formula, symmetry, case, functional, remark, result
monolayer WSSe (S side down) on Ta(100), -, -, ML-r2SCAN+rVV10 with HSE06 band edges, this method failed a lab check, electron barrier height 0.7 eV
monoclinic CoNb₂(P₂O₇)₃, "P2₁/c, #14", -, ML-r2SCAN+U, -, ΔH_f -2.5 eV per atom
film of a-Sc₀.₈Pr₀.₂O₁.₅ on Si, -, -, ML-r2SCAN with hybrid band edges, a learned potential made the glass; this method failed a lab check; 4f levels left out, conduction band offset (Sc₀.₈Pr₀.₂O₁.₅ minus Si) 1.7 eV
ZrRu (110) (Pm-3m)/SrTiO₃ (110) (Pm-3m), -, -, ML-r2SCAN+rVV10, this method failed a lab check, ideal work of separation 2.3 J/m2
BaRu6O12, P4/n, (110) surface, ML-DFT-PBEsol, -, surface energy γ 1.1 J/m2
monoclinic Sr₃Ti₂VO₉, "C2/m, #12", temp. 300 K, ML-r2SCAN+U, -, κ_L (isotopically pure) 5 W/m·K
TiTe₂/ML Sb₂Te₃, -, -, ML-r2SCAN+rVV10, -, work of separation without relaxation 0.3 J/m2
orthorhombic RuCu₅Ga₆, "Immm, #71", -, ML-DFT-r2SCAN, -, plasma frequency ω_p 5.2 eV